Estimates only: a machine-learned model predicted what each named method would give, and no value below is a calculation or measurement. Some random noise has been added.

The ML-predicted HSE number for the binding energy (neutral pair from neutral constituents, isolated defects minus complex) of the Pt-Bi pair (Pt_i–Bi_O) in θ-Al2O3 is 4.1 eV.
The ML-predicted HSE prediction for the pairing energy (neutral defects, energy cost of separating the pair) of a Fe–Al defect pair (Fe<sub>i</sub>–Al<sub>Ti</sub>) in anatase (titanium dioxide) is 3.4 eV.
The short answer is that the ML-predicted HSE binding energy (positive if they attract) (between neutral defects) for P on O's site next to interstitial Ta in Si2N2O (Cmc21) is 4.7 eV.
Entry for a selenium-on-oxygen substitution paired with an interstitial fluorine atom in tetragonal strontium titanate: ML-predicted HSE pairing energy (isolated defects minus complex) for neutral defects = 0.4 eV.
Within ML-predicted HSE, the binding energy Eb for neutral defects (positive means attraction) for a Ga vacancy defect paired with a Sc-for-In substitution in CuAu-type In₀.₅Ga₀.₅As (ordered arrangement of the alloy atoms) comes to 0.2 eV.
If you need the binding energy (positive if they attract) (between neutral defects) for Cu on the B site neighboring the Cr interstitial in c-boron nitride, ML-predicted HSE gives about 4.22 eV.
Checked the ML-predicted HSE complex binding energy (neutral defects, positive = bound) for a defect pair of a Sb atom occupying a Se lattice site and the vanadium interstitial in 2H-tungsten diselenide (No. 194) and got 1.4 eV.
For C on Hf's site next to interstitial Pt in HfSiO4 (I41/amd), the ML-predicted HSE E_bind for neutral defects (positive if bound) is 4.64 eV.
Within ML-predicted HSE, the binding energy (positive if they attract) (between neutral defects) for Cd on Zn's site next to interstitial Ta in wurtzite ZnO (P63mc) comes to about 0.9 eV.
Question: For an interstitial Ag atom adjacent to an interstitial W atom in InGaZnO4 (P2/m, chemically ordered alloy), what is the binding energy (positive if they attract) (between neutral defects) in ML-predicted HSE? Answer: 0.3 eV.
The ML-predicted HSE data give the binding energy (positive if they attract) (between neutral defects) for the gold-oxygen pair (Au<sub>Sr</sub>–O<sub>i</sub>) in tetragonal TiSrO<sub>3</sub> as 0.4 eV.
Turning to As on Zr's site next to interstitial Ru in ZrSiO4 (I41/amd), the ML-predicted HSE binding energy (positive if they attract) (between neutral defects) amounts to about 2.8 eV.
Method: ML-predicted HSE; property: binding energy of the complex (positive means attraction) for neutral pair from neutral constituents; structure: a vacancy–Ta defect pair (v_O–Taᵢ) in wurtzite beryllia (P6₃mc, no. 186); value: 2.6 eV.
